ML-r2SCAN meta-GGA gives In₁₂Ir₂Pd₅Rh₅ [P4̄m2, No. 115] a ΘD of 254 K.